Estimates for ideal, clean interfaces

compound, functional, remark, W_sep [J/m²]
I4/mmm tungsten disilicide (001)/Fd-3m carbon(111), estimated r²SCAN+rVV10, this method failed a lab check: work of separation, 5.09
Fd-3m LaNi2(100)/P63/mmc holmium(10-10), estimated r²SCAN+rVV10, -, 2.79
Pnma IrGe(001)/P63/mmc tantalum disulfide (0001), estimated r²SCAN+rVV10, -, 1.13
Fm-3m aluminum(110)/I4/mcm copper dialuminide (110), estimated r²SCAN+rVV10, -, 1.86
P63/mmc vanadium aluminum carbide (0001)/P-31m lithium hexafluorozirconate (10-11), estimated r²SCAN+rVV10, this method failed a lab check: work of separation, 0.54
Pm-3m LiTl(110) on I4/mmm Pt2Si(101), estimated r²SCAN+rVV10, -, 2.2
R-3m RbTbS2(10-14)/F-43m ScNiSb(110), estimated r²SCAN+rVV10, -, 0.88
P6/mmm tantalum diboride (0001)/Pmc21 AlGaN2(010) [wurtzite (10-10)], estimated r²SCAN+rVV10, this method failed a lab check: work of separation, 3.89
I41/a strontium molybdate (001)/R-3m calcium cyanamide (01-12), estimated r²SCAN+rVV10, -, 0.71
P-3m1 zirconium ditelluride (0001)/Cmc21 Ag2GeS3(100), estimated r²SCAN+rVV10, this method failed a lab check: work of separation, 0.28
nickel(111)/O-ended PtCoO2(0001) (delafossite structure), estimated r²SCAN+rVV10, "this method has passed no lab check, and failed one on pairs that react", 3.73
I41/a ZrGeO4(001) on Fm-3m MgO(100), estimated r²SCAN+rVV10, -, 0.73
Cmcm zirconium disilicide (001)/P6/mmm yttrium diboride (10-11), estimated r²SCAN+rVV10, -, 2.18
I4/mmm molybdenum disilicide (110)/P63/mcm Sc5Si3(0001), estimated r²SCAN+rVV10, -, 2.97
P-3m1 titanium disulfide (0001)/F-43m indium arsenide (110), estimated r²SCAN+rVV10, -, 0.36
P-3m1 dititanium oxide (0001)/Cmcm barium zinc oxysulfide (010), estimated r²SCAN+rVV10, this method failed a lab check: work of separation, 1.52
I41md niobium arsenide (001)/Fd-3m PrPt2(100), estimated r²SCAN+rVV10, -, 3.56
Fm-3m gold(100)/R-3m barium orthovanadate (0001), estimated r²SCAN+rVV10, this method failed a lab check: work of separation, 0.46
tungsten(110)/molybdenum disilicide (110) (molybdenum disilicide structure), estimated r²SCAN+rVV10, "this method has passed no lab check, and failed one on pairs that react", 5.04
Fm-3m Co2FeAl(111) on P63mc PbI2(0001), estimated r²SCAN+rVV10, this method failed a lab check: work of separation, 1.05
P4/mmm NbIr(100)/Cmcm thallium iodide (010), estimated r²SCAN+rVV10, this method failed a lab check: work of separation, 1.31
P-3m1 silicon ditelluride (0001)/Pm-3m CuAu3(111), estimated r²SCAN+rVV10, -, 1.03
Pm-3m CuAu3(111) on Pcca BiGaO3(010), estimated r²SCAN+rVV10, this method failed a lab check: work of separation, 0.54
Pmmn copper monotelluride (001)/P-31m ditantalum nitride (10-10), estimated r²SCAN+rVV10, -, 1.66
I4/m XeIF7(001)/I-42m silver zinc tin sulfide (001), estimated r²SCAN+rVV10, -, 0.18
Pm-3m YPd3(111)/P63/mmc hafnium(0001), estimated r²SCAN+rVV10, -, 3.88
Fm-3m silver(100)/C2/m CuAl(11-2), estimated r²SCAN+rVV10, -, 2.09
P43212 zinc diphosphide (001)/P2/c scandium niobate (110), estimated r²SCAN+rVV10, -, 0.63
P6/mmm LaZn5(0001)/C2/m niobium diantimonide (10-1), estimated r²SCAN+rVV10, -, 1.75
P63/mmc AuSn(0001)/I4/mmm tungsten disilicide (110), estimated r²SCAN+rVV10, -, 2.48
Fm-3m aluminum(111)/P63/mmc cobalt(10-11), estimated r²SCAN+rVV10, -, 4.13
P6222 tantalum digermanide (10-10)/Fm-3m rubidium selenide (111), estimated r²SCAN+rVV10, this method failed a lab check: work of separation, 0.88